| Crystal | Symmetry | Theory | r2SCAN-calculated average linear thermal expansivity at T = 300 K [ppm/K] |
|---|---|---|---|
| LaMgGeSi | I41/amd, tetragonal | ML-r2SCAN, quasi-harmonic to first order | 13.1 |